Estimates, from a fitted model

Each compound, then its ML-estimated highest zone-center phonon frequency [meV]
AuSN9: 260
Ti3NbNi6As8: 42.5
Ca2SbCl: 26.8
Co<sub>1.02</sub>S<sub>6</sub>Ta<sub>2.75</sub>Zr<sub>0.25</sub>: 52.4
RbC: 226
Sm3W(FSe2)3 (P63/m): 49.5
Ba3LaTaMg17Sb16: 34.9
Mg<sub>2</sub>As<sub>0.25</sub>P<sub>1.75</sub>O<sub>7</sub>: 152
Cs<sub>6</sub>PPd<sub>3</sub>Br<sub>23</sub>: 42.4
Li2PtSb2: 42.5
Eu<sub>3</sub>TaS<sub>4</sub>: 32.3
K<sub>2</sub>NaIn<sub>0.94</sub>Ce<sub>0.06</sub>F<sub>6</sub>: 65.3
Ca0.3Sr2.7B2O6: 160
BeGeAs<sub>2</sub>: 68.9
VNO<sub>5</sub> (Pnma, #62): 208
Nd2SnTe5: 20.5